Rough figures, taken from calculations and perturbed at random

GaN, interstitial Br, q = -1, wurtzite by approximate r2SCAN => migration energy (in all three dimensions) 1.49 eV